ML estimates for known or invented materials

[ML-r²SCAN+rVV10 with HSE06 band edges] NiTe2/monolayer phosphorene (remark: this method failed a lab check): n-SBH = 0.72 eV
[ML-r²SCAN+rVV10] tetragonal Pt2Si(101)/cubic ZnS(100), coincidence cell 2 (remark: this method failed a lab check): W_sep = 1.23 J m-2
[ML-r²SCAN+rVV10] ScLa4S7 (Cm, no. 8): formation enthalpy = -2.47 eV per atom
[ML-r²SCAN+rVV10 with HSE06 band edges] cubic TiW(100) [bcc (100)]/cubic GaP(111)B interface (remark: this method failed a lab check): n-SBH = 1.37 eV
[ML-r²SCAN+rVV10 with HSE06 band edges] LaKTe2 (R-3m, no. 166), zirconium dopant on a lanthanum site, at the defect's most favorable μ limit (remark: further charges may be stable): energy of defect formation with the Fermi level at the gap centre = 0.05 eV
[ML-DFT-r2SCAN] AgNb4 (Pmmn, no. 59): formation enthalpy = 0.11 eV per atom
[ML-r²SCAN with hybrid band edges] a-Ga0.6Y0.4O1.5–4H-SiC interface (remark: a learned potential made the glass; this method failed a lab check): conduction band offset E_c(Ga0.6Y0.4O1.5) − E_c(4H-SiC) = -0.41 eV
[ML-r²SCAN with HSE06 band edges] Co2P/InAlP2(001) interface (remark: this method failed a lab check): n-SBH = 1.14 eV
[ML-r²SCAN with HSE06 band edges] TiOs/ZnO(000-1) interface (remark: this method failed a lab check): n-SBH = 0.31 eV
[ML-BEEF-vdW, on RPBE's structures] HfZrN2 (R-3m), (10-14) surface: O adsorption energy (BEEF-vdW) = -1.16 eV
[an ML model of a dielectric-dependent hybrid + spin-orbit coupling] K0.5Ag0.5Nb0.75Sb0.25O3/YInO3 on SrSnO3(001) (remark: this method failed a lab check): conduction band offset E_c(YInO3) − E_c(K0.5Ag0.5Nb0.75Sb0.25O3) = 1.83 eV
[ML-r²SCAN+rVV10] Hf–Ga–Ti–O glass (29.1 at.% Hf, 3 at.% Ga, 1.7 at.% Ti and 66.2 at.% O) (remark: a learned potential made the glass): material density = 8.94 g/cm3